Estimates, from a fitted model

ML-estimated energy gap [eV]
AuCl4In: 3.3
BiLiOS: 1.4
Cs2Zn2.92Ba0.08Se4: 3.1
Fe0.6Ru0.4Si: 0.04
C2N2NiO2: 3.4
RbYbCl3: 2.8
N5ScSn3: 1.8
Bi1.04Sb0.96Te3: 0.15
Li0.96H0.04Si2N3: 6.4
GeS0.28Se0.72: 1.3
LiFe0.6La0.4O2 [I41/amd, #141]: 2.3
CsTiB3O7: 3.6
Ba0.08Fe0.92CuSe2: 0.28
S0.7Se0.3As: 2.0
GeMg4Te6 [Cc, #9]: 1.2
Cu1.99Ag0.04Zn1.04Ge0.66Si0.31Se4: 1.5